ML estimates for materials that may not exist

NdAlSi (space group P-6m2) | ML-r2SCAN | elastic constant (C44) 69.1 GPa
CsSO3F (space group P21/c) | ML-r2SCAN | elastic constant (C44) 7.4 GPa
CoZrO₃ (space group R3̄) | ML-r2SCAN+U | elastic constant (C44) 55.0 GPa
CrPd6Au (space group P4/mmm) | ML-r2SCAN | elastic constant (C44) 74.1 GPa
Mo₃Te₅ (space group P1̄) | ML-r2SCAN | elastic constant (C44) 22.5 GPa
Zr4CoBiRu2 (space group P4/mmm) | ML-r2SCAN | elastic constant (C44) 53.6 GPa
Li₇Zn₁₁Pt₃Au (space group C2/m) | ML-r2SCAN | elastic constant (C44) 45.5 GPa
CoB₄O₆F₂ (space group P2₁/c) | ML-r2SCAN | elastic constant (C44) 49.1 GPa
Sr₂GaAg₅Au₂ (space group I4/mmm) | ML-r2SCAN | elastic constant (C44) 18.7 GPa
La9ZnGa3Au2 (space group P1) | ML-r2SCAN | elastic constant (C44) 16.7 GPa
Hf₃MgTiZn₃O₁₂ (space group Cm) | ML-r2SCAN | elastic constant (C44) 71.7 GPa
Mg₃B₂P₂O₉(HPO₄)(OH)₂ (space group Cc) | ML-r2SCAN | elastic constant (C44) 58.9 GPa
Ac₄MgCuO₈ (space group P312) | ML-r2SCAN | elastic constant (C44) 58.9 GPa
Ti₂NiFeCu₂Ga₂ (space group P4̄m2) | ML-r2SCAN | elastic constant (C44) 95.0 GPa
IrAg5 (space group Cmmm) | ML-r2SCAN | elastic constant (C44) 56.6 GPa
Sr₄Nb₅Ag₂O₈ (space group P6₃22) | ML-r2SCAN | elastic constant (C44) 49.7 GPa
Ca4RhZn (space group C2/c) | ML-r2SCAN | elastic constant (C44) 14.7 GPa
Ca₄LaNb₃O₁₂ (space group C2/c) | ML-r2SCAN+U | elastic constant (C44) 68.8 GPa
Y4Ni2In5 (space group P2/m) | ML-r2SCAN | elastic constant (C44) 43.3 GPa
Ca₂TaPuO₆ (space group C2/m) | ML-r2SCAN+U | elastic constant (C44) 63.7 GPa
Ca₇Ni (space group I4/mmm) | ML-r2SCAN | elastic constant (C44) 15.2 GPa
Ba2HfMg2Sn3Rh (space group Pmn21) | ML-r2SCAN | elastic constant (C44) 27.2 GPa
Hf₂Mn₂Sb₂Se₉ (space group P4/nmm) | ML-r2SCAN | elastic constant (C44) 22.7 GPa
Tc6Mo5Ir6W3 (space group P-1) | ML-r2SCAN | elastic constant (C44) 186.7 GPa